Estimated by a model fitted to DFT

Compound	Method	Remark	Result
Fm-3m Pb(111) on Fm-3m CaS(100)	ML-estimated r2SCAN+rVV10	this method failed a lab check: work of separation	work of separation (WoS) 0.44 J/m²
Pnma Ni3B(011) on Pm-3m Ba3SnO(100)	ML-estimated r2SCAN+rVV10	-	work of separation (WoS) 2.32 J/m²
Pbam Ru5Si3(010) on P21212 Pd7Se4(100)	ML-estimated r2SCAN+rVV10	-	work of separation (WoS) 2.9 J/m²
CuTe(001) deposited on Ba₂PbO₄(001)	ML-estimated r2SCAN+rVV10	this method failed a lab check: work of separation	work of separation (WoS) 0.35 J/m²
Cu(100) deposited on Na₂Te(111)	ML-estimated r2SCAN+rVV10	this method failed a lab check: work of separation	work of separation (WoS) 0.67 J/m²
LuIr₂(100) deposited on La₂Sn₂O₇(100)	ML-estimated r2SCAN+rVV10	this method failed a lab check: work of separation	work of separation (WoS) 4.17 J/m²
LaZn(100) deposited on t-HfO₂(001)	ML-estimated r2SCAN+rVV10	this method failed a lab check: work of separation	work of separation (WoS) 2.34 J/m²
IrSi(011) deposited on MgF₂(101)	ML-estimated r2SCAN+rVV10	this method failed a lab check: work of separation	work of separation (WoS) 0.62 J/m²
Pn-3m Ag2O(110) on P-31m CdAs2O6(10-11)	ML-estimated r2SCAN+rVV10	-	work of separation (WoS) 1.19 J/m²
FePt(001) deposited on NbAs(101)	ML-estimated r2SCAN+rVV10	-	work of separation (WoS) 3.93 J/m²
V₃B₂(110) deposited on Hf(10-11)	ML-estimated r2SCAN+rVV10	-	work of separation (WoS) 4.95 J/m²
Re(0001) on BaO-ended BaZrO3(001) (cubic perovskite structure)	ML-estimated r2SCAN+rVV10	this method failed a lab check: a work of adhesion's change between two substrates	interfacial cleavage energy 0.82 J/m²
Nb₄N₅(100) deposited on CuRhO₂(10-14)	ML-estimated r2SCAN+rVV10	this method failed a lab check: work of separation	work of separation (WoS) 3.45 J/m²
P63/mcm Y5Ge3(10-10) on Cmcm SnSe(010)	ML-estimated r2SCAN+rVV10	this method failed a lab check: work of separation	work of separation (WoS) 1.76 J/m²
Pnma NiSi(011) on Pm-3n Mo3Ga(100)	ML-estimated r2SCAN+rVV10	-	work of separation (WoS) 4.21 J/m²
MgO₂H₂(0001) deposited on LaN(100)	ML-estimated r2SCAN+rVV10	-	work of separation (WoS) 1 J/m²
P63/mmc Tc(0001) on F-43m GaAs(111)B	ML-estimated r2SCAN+rVV10	this method failed a lab check: work of separation	work of separation (WoS) 2.99 J/m²
Pt(111) on N-ended Ti3AlN(001) (antiperovskite structure)	ML-estimated r2SCAN+rVV10	this method has passed no lab check, and failed one on pairs that react	interfacial cleavage energy 4.47 J/m²
LuS(100) deposited on Ir(100)	ML-estimated r2SCAN+rVV10	-	work of separation (WoS) 3.91 J/m²
MoO₃(100) deposited on Cu₃TaSe₄(110)	ML-estimated r2SCAN+rVV10	-	work of separation (WoS) 0.43 J/m²
Ni₂Si(100) deposited on TaO₂(110)	ML-estimated r2SCAN+rVV10	-	work of separation (WoS) 1.99 J/m²
Y₂C₃(110) deposited on tetragonal BaTiO₃(110)	ML-estimated r2SCAN+rVV10	this method failed a lab check: work of separation	work of separation (WoS) 2.03 J/m²
Fm-3m Pb(111) on Im-3m Fe(110)	ML-estimated r2SCAN+rVV10	-	work of separation (WoS) 2.48 J/m²
HoMg(100) deposited on Ag(111)	ML-estimated r2SCAN+rVV10	-	work of separation (WoS) 2.22 J/m²